At the ML-r²SCAN+rVV10 level, trigonal Cs2PoAs2S6 (P-3) (T = 300 K) shows a lattice contribution to thermal conductivity in the isotopically pure limit of 0.67 W/m·K. According to ML-r²SCAN+rVV10, Ba6Sr2CaSb6 (P21/c) has a Tr(κ_L)/3 of the isotopically pure material at 300 K (BTE, r2SCAN functional) of 0.65 W/m·K. At the ML-r²SCAN+rVV10 level, AlAsO3 (R-3) (at 300 K) shows a lattice contribution to thermal conductivity in the isotopically pure limit of 40 W/m·K. According to ML-DFT-r2SCAN, RbSbO3 (R-3) has a Tr(κ_L)/3 of the isotopically pure material at 300 K (BTE, r2SCAN functional) of 5.2 W/m·K. At the ML-DFT-r2SCAN level, orthorhombic cesium zirconate (Cmcm) (T = 300 K) shows a lattice contribution to thermal conductivity in the isotopically pure limit of 1.67 W/m·K. At the ML-DFT-r2SCAN level, tetragonal Sn2MgZnSb4 (I-4) shows a Tr(κ_L)/3 of the isotopically pure material at 300 K (BTE, r2SCAN functional) of 9.6 W/m·K. According to ML-r²SCAN+rVV10, monoclinic Sr7Ge2Te3 (C2/m) (temperature: 300) has a Tr(κ_L)/3 of the isotopically pure material at 300 K (BTE, r2SCAN functional) of 0.96 W/m·K. At the ML-DFT-r2SCAN level, rhombohedral RaBON (R-3c) (T = 300 K) shows a lattice contribution to thermal conductivity in the isotopically pure limit of 1.59 W/m·K. According to ML-DFT-r2SCAN, KDyO2 (I41/amd) (temperature: 300) has a Tr(κ_L)/3 of the isotopically pure material at 300 K (BTE, r2SCAN functional) of 6.9 W/m·K. According to ML-r²SCAN+rVV10, triclinic HfSe7P2 (P1) (T = 300 K) has a lattice contribution to thermal conductivity in the isotopically pure limit of 1.06 W/m·K. According to ML-r²SCAN+rVV10, monoclinic HfKPS5 (C2/m) (T = 300 K) has a lattice contribution to thermal conductivity in the isotopically pure limit of 0.71 W/m·K. According to ML-DFT-r2SCAN, monoclinic Rh3TbO6 (C2/m) (temperature: 300) has a Tr(κ_L)/3 of the isotopically pure material at 300 K (BTE, r2SCAN functional) of 20.6 W/m·K. At the ML-DFT-r2SCAN level, Mg5Cd3Hg2S10 (I4/m) (at 300 K) shows a lattice contribution to thermal conductivity in the isotopically pure limit of 1.78 W/m·K. According to ML-DFT-r2SCAN, PbBe2Cl6 (Pbcn) (temperature: 300) has a Tr(κ_L)/3 of the isotopically pure material at 300 K (BTE, r2SCAN functional) of 0.46 W/m·K. At the ML-DFT-r2SCAN level, tetragonal ZnBa2Si2O7 (P-42_1m) shows a Tr(κ_L)/3 of the isotopically pure material at 300 K (BTE, r2SCAN functional) of 3.3 W/m·K. According to ML-DFT-r2SCAN, rhombohedral TiNdNaO4 (R-3) (T = 300 K) has a lattice contribution to thermal conductivity in the isotopically pure limit of 2.44 W/m·K. According to ML-r²SCAN+rVV10, In3Al3SiS8 (P4222) (at 300 K) has a lattice contribution to thermal conductivity in the isotopically pure limit of 0.86 W/m·K. According to ML-r²SCAN+D4, monoclinic GeTeSe (P2_1/c) has a Tr(κ_L)/3 of the isotopically pure material at 300 K (BTE, r2SCAN functional) of 1.10 W/m·K. At the ML-r²SCAN+rVV10 level, Mg12Zr2GeS17 (C2/c) shows a Tr(κ_L)/3 of the isotopically pure material at 300 K (BTE, r2SCAN functional) of 2.12 W/m·K. At the ML-DFT-r2SCAN level, triclinic Sr2HIO6 (P1) (T = 300 K) shows a lattice contribution to thermal conductivity in the isotopically pure limit of 1.98 W/m·K. According to ML-DFT-r2SCAN, tetragonal Al2SrSb2 (P4/n) has a Tr(κ_L)/3 of the isotopically pure material at 300 K (BTE, r2SCAN functional) of 3.05 W/m·K. According to ML-DFT-r2SCAN, rhombohedral Al2BaSb2O7 (R32) (T = 300 K) has a lattice contribution to thermal conductivity in the isotopically pure limit of 2.77 W/m·K. According to ML-r²SCAN+U, tetragonal FeInAs2O8 (I-4m2) (T = 300 K) has a lattice contribution to thermal conductivity in the isotopically pure limit of 3.15 W/m·K. According to ML-DFT-r2SCAN, trigonal Ge3Si2O25V6 (P-31c) (T = 300 K) has a lattice contribution to thermal conductivity in the isotopically pure limit of 2.93 W/m·K.